Machine-learning estimates, not calculations

TaB(010) [Cmcm]/GaSb(110) [F-43m] junction / surrogate r2SCAN+rVV10 (remark: this method failed a lab check: work of separation) / work of separation per unit area: 3.21 J m⁻²
matlockite-type BiOCl(001)–La(001) interface / surrogate r2SCAN+rVV10 (remark: this method failed a lab check: a work of adhesion's change between two substrates) / interface separation energy: 1 J m⁻²
Fm-3m CaS(100) on F-43m GaSb(100) / surrogate r2SCAN+rVV10 / work of separation per unit area: 0.45 J m⁻²
Im-3m Na(100) on Pmmn Cu3Sn(021) / surrogate r2SCAN+rVV10 / work of separation per unit area: 1.26 J m⁻²
Pm-3n Mo3Ge(100) on Fm-3m HgPo(100) / surrogate r2SCAN+rVV10 / work of separation per unit area: 2.58 J m⁻²
Sb2Te(0001) [P-3m1]/Pd7Se2(001) [P2_1/c] junction / surrogate r2SCAN+rVV10 / work of separation per unit area: 1.55 J m⁻²
ScSe(100) [Fm-3m]/LaZn(111) [Pm-3m] junction / surrogate r2SCAN+rVV10 / work of separation per unit area: 1.05 J m⁻²
Nb3Ge(111) [Pm-3n]/NbSb2(10-1) [C2/m] junction / surrogate r2SCAN+rVV10 / work of separation per unit area: 2.48 J m⁻²
Pt(100) [Fm-3m]/Bi2SiO5(100) [Cmc2_1] junction / surrogate r2SCAN+rVV10 (remark: this method failed a lab check: work of separation) / work of separation per unit area: 1.91 J m⁻²
Cu3Au(111) on TaSi2(10−11) (C40 structure) / surrogate r2SCAN+rVV10 (remark: this method has passed no lab check, and failed one on pairs that react) / interface separation energy: 2.95 J m⁻²
HoTe(100) [Fm-3m]/TiN(100) [Fm-3m] junction / surrogate r2SCAN+rVV10 / work of separation per unit area: 1.05 J m⁻²
Cmc21 Ge2ON2(110) on P-3m1 Tm2O2S(01-11) / surrogate r2SCAN+rVV10 / work of separation per unit area: 1.47 J m⁻²
KO(110) [Cmce]/LaInO3(100) [Pnma] junction / surrogate r2SCAN+rVV10 / work of separation per unit area: 0.88 J m⁻²
Ir(100) [Fm-3m]/CrB4(101) [Pnnm] junction / surrogate r2SCAN+rVV10 / work of separation per unit area: 5.14 J m⁻²
Pmmn Ag3Sn(001) on C2/c LaNbO4(010) / surrogate r2SCAN+rVV10 (remark: this method failed a lab check: work of separation) / work of separation per unit area: 0.5 J m⁻²
Cr(111) [Im-3m]/ZrSi(010) [Cmcm] junction / surrogate r2SCAN+rVV10 / work of separation per unit area: 3.08 J m⁻²
BaSe3(100) [P-42_1m]/BaTe(100) [Fm-3m] junction / surrogate r2SCAN+rVV10 / work of separation per unit area: 0.35 J m⁻²
NaInSe2(11-20) [R-3m]/BaTe(100) [Fm-3m] junction / surrogate r2SCAN+rVV10 / work of separation per unit area: 0.5 J m⁻²
TeO2(101) [P4_12_12]/Li2ZrF6(10-10) [P-31m] junction / surrogate r2SCAN+rVV10 / work of separation per unit area: 0.44 J m⁻²
Pm-3m HfIr3(100) on Pm-3m BaSnO3(100) / surrogate r2SCAN+rVV10 (remark: this method failed a lab check: work of separation) / work of separation per unit area: 2.72 J m⁻²
Li(111) [Im-3m]/BaZnF4(010) [Cmc2_1] junction / surrogate r2SCAN+rVV10 (remark: this method failed a lab check: work of separation) / work of separation per unit area: 0.82 J m⁻²
NbTe2(10-1) [C2/m]/ZrS(001) [P4/nmm] junction / surrogate r2SCAN+rVV10 / work of separation per unit area: 0.56 J m⁻²
Pnnm CuSe2(001) on I4/mmm TaNi2(001) / surrogate r2SCAN+rVV10 / work of separation per unit area: 3.18 J m⁻²
LaTe(100) [Fm-3m]/Rb2O(110) [Fm-3m] junction / surrogate r2SCAN+rVV10 (remark: this method failed a lab check: work of separation) / work of separation per unit area: 1.17 J m⁻²